Task: estimate the ML-r²SCAN+rVV10 with HSE06 band edges result for YOF (0001) (rhombohedral oxyfluoride structure) covered by Re (0001).
Answer: n-type SBH 2.97 eV